{"formula": "SiH", "sg": "P-3m1", "xc": "ML-HSE06", "optical dielectric constant": 5.46}
{"formula": "Pd6V3MnTi2I12", "sg": "P-1, triclinic", "xc": "ML-r²SCAN+U and HSE06", "optical dielectric constant": 6.65}
{"formula": "YAg2Ga intermetallic", "sg": "P6_3/mmc, hexagonal", "case": "neutral missing Y atom (v_Y), Y-rich", "xc": "ML-r2SCAN", "defect formation energy [eV]": 2.67}
{"formula": "crystalline Ta3Lu/a-HfO2, with 7 O/nm² at the interface", "xc": "ML-r2SCAN", "remark": "a learned potential made the glass", "work of separation W_sep without relaxation [J/m2]": 3.23}